Estimates from a network trained on simulations for materials that may not exist (not first-principles results):

Calculations on IrTe2 on SiGe(001) with ML-r2SCAN with HSE06 band edges (remark: this method failed a lab check) yield an electron barrier of 0.76 eV. Calculations on Sc5Sn3 on GaSb(001) with ML-r2SCAN with HSE06 band edges (remark: this method failed a lab check) yield an electron barrier of 0.25 eV. With ML-r2SCAN with HSE06 band edges, we obtain for a ScNi2Ga/diamond(111) stack (remark: this method failed a lab check) an electron barrier of 4.07 eV. With ML-r2SCAN with HSE06 band edges, we obtain for a ZrRh3/Ge(110) stack (remark: this method failed a lab check) an electron barrier of 0.58 eV. With ML-r2SCAN with HSE06 band edges, we obtain for LaOs2 on Ge(110) (remark: this method failed a lab check) an electron barrier of 0.59 eV. With ML-r2SCAN with HSE06 band edges, we obtain for Nb2Se3 on BAs(001) (remark: this method failed a lab check) an electron barrier of 1.31 eV. With ML-r2SCAN with HSE06 band edges, we obtain for a Pd/GaN(000-1) stack (remark: this method failed a lab check) an electron barrier of 1.48 eV. With ML-r2SCAN with HSE06 band edges, we obtain for a Ta2AlC/3C-SiC(110) stack (remark: this method failed a lab check) an electron barrier of 0.36 eV. Calculations on ZrRu2 on AlGaAs2(001) with ML-r2SCAN with HSE06 band edges (remark: this method failed a lab check) yield an electron barrier of 0.77 eV. Calculations on a SrGe/ZnO(000-1) stack with ML-r2SCAN with HSE06 band edges (remark: this method failed a lab check) yield an electron barrier of -0.01 eV. With ML-r2SCAN with HSE06 band edges, we obtain for a PtBi/AlGaSb2(110) stack (remark: this method failed a lab check) an electron barrier of 0.53 eV. Calculations on a HfPd3/Si(100) stack, with Hf segregation with ML-r2SCAN with HSE06 band edges (remark: this method failed a lab check) yield an electron barrier of 0.47 eV. With ML-r2SCAN with HSE06 band edges, we obtain for ScIn3 on β-Ga2O3(001) (remark: this method failed a lab check) an electron barrier of -0.07 eV. With ML-r2SCAN with HSE06 band edges, we obtain for Ti2Pd on c-BN(001) (remark: this method failed a lab check) an electron barrier of 3.02 eV. With ML-r2SCAN with HSE06 band edges, we obtain for TiCr2 on AlGaN2(0001) (remark: this method failed a lab check) an electron barrier of 0.95 eV. Calculations on ZrAl3 on AlGaN2(000-1) with ML-r2SCAN with HSE06 band edges (remark: this method failed a lab check) yield an electron barrier of 1.47 eV. Calculations on PdBi2 on 4H-SiC(000-1) with ML-r2SCAN with HSE06 band edges (remark: this method failed a lab check) yield an electron barrier of 1.27 eV. Calculations on a VSn2/AlN(0001) stack with ML-r2SCAN with HSE06 band edges (remark: this method failed a lab check) yield an electron barrier of 1.78 eV. With ML-r2SCAN with HSE06 band edges, we obtain for CoSi on AlN(10-10) (remark: this method failed a lab check) an electron barrier of 2.52 eV. With ML-r2SCAN with HSE06 band edges, we obtain for an Au3In/c-BN(001) stack (remark: this method failed a lab check) an electron barrier of 3.29 eV. Calculations on an YSb/AlP(001) stack with ML-r2SCAN with HSE06 band edges (remark: this method failed a lab check) yield an electron barrier of 0.57 eV. Calculations on an Yb/diamond(110) stack with ML-r2SCAN with HSE06 band edges (remark: this method failed a lab check) yield an electron barrier of 4.13 eV. Calculations on a RhTe/c-BN(001) stack with ML-r2SCAN with HSE06 band edges (remark: this method failed a lab check) yield an electron barrier of 3.53 eV. With ML-r2SCAN with HSE06 band edges, we obtain for a HfSi2/AlGaN2(10-10) stack (remark: this method failed a lab check) an electron barrier of 1.39 eV.